Crystal	Symmetry	System	Theory	Result
Ge3WN6	Cmc21	(010) surface plane, from the bulk band edges	ML-HSE06	VBM depth below vacuum 7.08 eV
Hf5Si3 on Si(001), with segregated Se	-	-	ML-r2SCAN	γ_int 0.80 J m-2